Crystal & Space group & Method & Result \\
\hline
K$_3$La$_2$CeTe$_6$ & P4/nmm & ML-r²SCAN+rVV10 shifted to the HSE06 gap & optical absorption edge at 1 μm⁻¹ (direct transitions only) 3.2 eV \\
YW6P4 & P-6m2 & ML-r2SCAN meta-GGA & unscreened Drude plasma frequency ħω_p 3.1 eV \\